ML-DFT (r2SCAN) predicts that K3CaMg5Al3P8 (P1) has an estimated E_gap of 2.05 eV.
ML-DFT (r2SCAN) predicts that Tm2Al9Mo3 (R3m) has a K0 of 127 GPa.
ML-hybrid DFT (HSE06) predicts that K2Sn(NLi2)6 (100) (Pmn21) (from the bulk band edges) has an ionization energy of 3.04 eV.
ML-HSE06+D3 gives Cs2MgGeTe2O2 (C2) an estimated E_gap of 2.87 eV.
ML-r2SCAN+rVV10 gives amorphous bismuth tellurium lanthanum oxide (Bi0.45Te0.31La0.24O1.655) (remark: a learned potential made the glass) a tensile modulus of 43.6 GPa.
ML-r2SCAN+D4 gives Nb6PtGe (Pm-3) a shear elastic modulus of 82 GPa.
ML-DFT (r2SCAN) gives Pm3DyVPtRh2 (R-3) (remark: 4f levels left out) an estimated E_gap of 0.00 eV.
ML-r2SCAN+rVV10 predicts that LiZrTlTePtPb (0001) (P3) has a surface energy γ of 0.49 J m⁻².
ML-r2SCAN+rVV10 predicts that Hg4MnGa2Te8 (I-4m2) has a mh of 0.68 m_e.
ML-DFT (r2SCAN) predicts that Hf3O3N2 (001) (C2/c) has a surface energy γ of 1.30 J m⁻².
ML-HSE06 with spin–orbit coupling predicts that the Cd0.25Mg0.75S0.375Se0.3125Te0.3125–Al0.8125Ga0.1875As0.125Sb0.875 heterointerface, (001) orientation, at the in-plane lattice constant of Al0.8125Ga0.1875Sb (remark: this method failed a lab check) has an electron barrier from the first layer into the second layer of 0.46 eV.
ML-DFT (r2SCAN) gives Sc4Mg3In (I4/mmm) a Drude plasma energy ħΩ_p of 2.80 eV.